Learned estimates of DFT results for possibly hypothetical materials (not simulated directly).

With ML-r2SCAN+U, we obtain for La2Ti4O11 in P21 (remark: without LO-TO splitting) a top zone-centre optical mode of 847 1/cm.

With ML-r2SCAN, we obtain for YSb/amorphous SiO2 (remark: a learned potential made the glass) an unrelaxed work of separation of 0.99 J m⁻².

Calculations on YScTe2Se2(100) surface in C2/c with ML-r2SCAN yield an IP of 5.50 eV.

With ML-r2SCAN, we obtain for Fe3PbSi2(20-21) surface in P6/mmm a surface formation energy of 1.21 J m⁻².

Calculations on the (2-10) surface of thallous tungstate (Tl2WO4) in P-1 with ML-r2SCAN+rVV10 yield a surface formation energy of 0.32 J m⁻².

With ML-r2SCAN, we obtain for Ge3S2(0001) surface in R-3m a surface formation energy of 0.08 J m⁻².

Calculations on amorphous Sb29Te48Se23 with ML-r2SCAN+rVV10 (remark: a learned potential made the glass) yield a Young's modulus (Y) of 20.4 GPa.

With ML-DD-RSH-CAM, we obtain for Ca replacing Al in Al2CS in P-4m2 (remark: further charges may be stable) a (0/-1) charge transition level above the VBM of 1.14 eV.

With ML-r2SCAN+rVV10, without spin-orbit coupling, over all directions, we obtain for MoTe3SeBr in P21/m an effective mass of electrons of 0.60 mₑ.

Calculations on La7GdO12 in I212121 with ML-r2SCAN yield a modulus of elasticity in shear of 44.5 GPa.

With ML-r2SCAN, we obtain for amorphous Si0.61Ta0.39O1.942N0.169 (remark: a learned potential made the glass) an E_form of -2.74 eV/atom.

With ML-HSE06, on the structure from r2SCAN+U, we obtain for columbite cobalt(II) niobate an electronic contribution to the dielectric constant of 5.02.

Calculations on Ni on Al's site in Ni2Al2O7 in Fd-3m with ML-HSE06 (remark: further charges may be stable) yield a (0/-1) charge transition level above the VBM of 1.54 eV.

With ML-HSE06, we obtain for ordered Na0.5Rb0.5O in Pmmn a predicted E_gap of 3.78 eV.

Calculations on amorphous Co33Fe25Mo25Nb17 (at.%) with ML-r2SCAN (remark: a learned potential made the glass; the modulus is about 15% above a fully relaxed glass's) yield a Young's modulus (Y) of 152 GPa.

With ML-r2SCAN, we obtain for MnPd6Cu in Fm-3m an incompressibility of 171 GPa.

Calculations on Sc4PdCu2Al in P6/mmm with ML-r2SCAN yield a predicted E_gap of 0.00 eV.

With ML-HSE06 + spin-orbit coupling, we obtain for the interface of AlP0.5Sb0.5 with AlAs0.625Sb0.375, coherently strained to (001)-oriented InP (remark: this method failed a lab check) a valence-band offset (first layer minus the second layer) of -0.04 eV.

With ML-r2SCAN+rVV10, we obtain for Cu2As4S3I2 (2L) (remark: this method failed a lab check) a work of adhesion of 0.299 J m⁻².

Calculations on NiCoF4 in Cmmm with ML-HSE06 yield an electronic contribution to the dielectric constant of 2.41.

Calculations on amorphous Te14Se86 (at.%) with an ML model of a learned potential yield a mass density of 4.38 g/cm^3.

With ML-r2SCAN, we obtain for Ti2WO7 in P21/c a hole effective mass of 4.0 mₑ.

Calculations on TiTeSe2O8(110) surface in C2/c with ML-RPBE yield a nitrogen adsorption energy calculated with the RPBE functional of 2.73 eV.

Calculations on the K(110)/La2SiO5(100) (X1 oxyorthosilicate type) interface with ML-r2SCAN+rVV10 with HSE06 band edges yield a φBn of 1.52 eV.

Calculations on the interface of Ba0.5Ca0.5Zr0.75Ge0.25O3 with KNbO3, coherently strained to (001)-oriented KTaO3 with an ML model of a dielectric-dependent hybrid + spin-orbit coupling (remark: this method failed a lab check) yield a valence-band offset (first layer minus the second layer) of -0.36 eV.

With ML-r2SCAN, we obtain for amorphous Fe69W6B25 (at.%) (remark: a learned potential made the glass) an E_form of 0.05 eV/atom.

Calculations on GeSiSe4 in I-4 with ML-HSE06 yield a predicted E_gap of 2.51 eV.

Calculations on Cr(110) on Al-ended Ta2AlC(0001) (211 MAX structure) with ML-r2SCAN+rVV10 (remark: this method failed a lab check) yield an interfacial work of separation of 3.80 J m⁻².

Calculations on DyTiNbO6 in P312 with ML-r2SCAN+U, with HSE06's ε∞ yield a static εr of 42.3.

Calculations on SrCO2 in I4/mcm with ML-r2SCANh yield an electronic contribution to the dielectric constant of 2.88.

With ML-r2SCAN, we obtain for PbSn/amorphous Al2O3 (remark: a learned potential made the glass) an unrelaxed work of separation of 0.31 J m⁻².

With ML-r2SCAN+rVV10 with HSE06 band edges, we obtain for the Pd(111)/SnO2(110) (rutile type) interface a φBn of 0.22 eV.